Estimated by a model fitted to DFT

Within estimated r²SCAN+rVV10, I4_1md NbAs(001) grown on Pm-3m YbIn(111) is found to have an ideal work of separation of 2.82 J/m².
Within estimated r²SCAN+rVV10, P2_13 PdGa(100) grown on P4_2/nmc ZrO2(001) (remark: this method failed a lab check: work of separation) is found to have an ideal work of separation of 1.01 J/m².
Within estimated r²SCAN+rVV10, Fm-3m HoTe(100) on P-6m2 ZrTe(10-10) is found to have an ideal work of separation of 0.67 J/m².
Within estimated r²SCAN+rVV10, Pm-3m PrCd(100) grown on Fm-3m ZrB12(111) is found to have an ideal work of separation of 3.98 J/m².